Surrogate-model predictions

When the Nb₃Ge(110) [Pm3̄n]/NiAs(101̄0) [P6₃/mmc] interface is calculated with estimated r2SCAN+rVV10, the work of separation is 4.43 J/m².

When Fm-3m TiN(100) on Pnma TiB(001) is calculated with estimated r2SCAN+rVV10, the work of separation is 4.24 J/m².

We ran estimated r2SCAN+rVV10 on the GdVO₄(110) [I4₁/amd]/AlN(101̄0) [P6₃mc] interface and found that its work of separation is 1.3 J/m².

We ran estimated r2SCAN+rVV10 on the MgO(100) [Fm3̄m]/CdSiAs₂(110) [I4̄2d] interface and found that its work of separation is 0.29 J/m².

We ran estimated r2SCAN+rVV10 on the Sr₃SnO(100) [Pm3̄m]/SrO(100) [Fm3̄m] interface (remark: this method failed a lab check: work of separation) and found that its work of separation is 1.14 J/m².

We ran estimated r2SCAN+rVV10 on the PtGe(001) [Pnma]/YGe₃(021) [Cmcm] interface and found that its work of separation is 1.9 J/m².

We ran estimated r2SCAN+rVV10 on the Ti₂O(0001) [P3̄m1]/Ag₂BaSnSe₄(001) [I222] interface (remark: this method failed a lab check: work of separation) and found that its work of separation is 2.62 J/m².

When the RbSmO₂(101̄4) [R3̄m]/ScPtSb(110) [F4̄3m] interface is calculated with estimated r2SCAN+rVV10, the work of separation is 0.99 J/m².